Estimated by a model fitted to DFT

formula; symmetry; system; functional; result
diamond cubic Si; Fd-3m; Cl on Si's site next to Zn on Si's site; ML-estimated HSE06; pair binding energy for Cl_Si•• + Zn_Si′ ⇌ (Cl_Si-Zn_Si)• (positive = bound) 3.21 eV
2H-tungsten diselenide; P6₃/mmc; La_W–Hᵢ; ML-HSE06; pair binding energy for Fermi level in the middle of the gap (positive = bound) 0.92 eV
alpha-quartz germanium dioxide; -; Sn_Ge–Cuᵢ; ML-predicted HSE06; pair binding energy for Sn_Ge× + Cuᵢ′ ⇌ (Sn_Ge-Cuᵢ)′ (positive = bound) 1.06 eV
zincblende gallium arsenide; -; Mg_Ga–Mg_Ga; ML-HSE06; pair binding energy for Mg_Ga′ + Mg_Ga′ + h⁺ ⇌ (Mg_Ga-Mg_Ga)′ (positive = bound) -0.05 eV
A-lanthanum oxide; -; F_O–I_O; ML-estimated HSE06; pair binding energy for F_O′ + I_O′ ⇌ (F_O-I_O)′′ (positive = bound) 0.83 eV
hexagonal gallium nitride; -; Si_N–V_Ga; surrogate HSE06; pair binding energy for Si_N•• + V_Ga• ⇌ (Si_N-V_Ga)••• (positive = bound) 7.11 eV
diamond-cubic germanium; Fd3̄m; H_Ge–Clᵢ; ML-estimated HSE06; pair binding energy for H_Ge′′′ + Clᵢ• ⇌ (H_Ge-Clᵢ)′′ (positive = bound) 1.42 eV
monoclinic gallium oxide; -; As_Ga–Mg_Ga; estimated HSE06; pair binding energy for Fermi level in the middle of the gap (positive = bound) 0.97 eV
alpha-alumina; R3̄c; Si_Al–Kᵢ; ML-HSE06; pair binding energy for Fermi level at the conduction band minimum (positive = bound) 1.78 eV
h-boron nitride; -; Ca_B–Niᵢ; surrogate HSE06; pair binding energy for Ca_B′ + Niᵢ× ⇌ (Ca_B-Niᵢ)′ (positive = bound) 1.18 eV
InGaZnO4; P2/m; Lu on Zn's site next to Sn on In's site, an ordered alloy; ML-predicted HSE06; pair binding energy for Fermi level at the conduction band minimum (positive = bound) -0.26 eV
rutile tin dioxide; P4₂/mnm; Hᵢ–Nᵢ; ML-HSE06; pair binding energy for Fermi level at the conduction band minimum (positive = bound) 1.72 eV
4H-SiC; P63mc; Au on C's site next to P on Si's site; surrogate HSE06; pair binding energy for Au_C′′′ + P_Si• ⇌ (Au_C-P_Si)′′ (positive = bound) 2.3 eV
monoclinic HfO2; P21/c; I on O's site next to Sn on Hf's site; estimated HSE06; pair binding energy for I_O••••••• + Sn_Hf× ⇌ (I_O-Sn_Hf)••••••• (positive = bound) 0.14 eV
zinc-blende SiGe; F-43m; Sn on Ge's site next to interstitial Co, an ordered alloy; estimated HSE06; pair binding energy for Fermi level at the valence band maximum (positive = bound) 0.06 eV
zinc-blende CdTe; F-43m; La on Cd's site next to a vacancy of Te; surrogate HSE06; pair binding energy for neutral defects (positive = bound) 0.51 eV